# Machine-learning estimates for materials that may not exist (not first-principles results)

Tl(0001)/Sr-terminated SrHfO₃(101) interface by ML-r2SCAN+rVV10 (remark: this method failed a lab check) -> W_adh (upper limit 2 × metal surface energy) 0.61 J/m2
Cu(001)/VN(001) interface by ML-r2SCAN+rVV10 (remark: this method failed a lab check) -> W_adh (upper limit 2 × metal surface energy) 1.92 J/m2
CuAu(101)/La₂O₃(0001) interface by ML-r2SCAN+rVV10 (remark: this method failed a lab check) -> W_adh (upper limit 2 × metal surface energy) 0.91 J/m2
Tl(0001)/LaScO₃(001) interface by ML-r2SCAN+rVV10 (remark: this method failed a lab check) -> W_adh (upper limit 2 × metal surface energy) 0.60 J/m2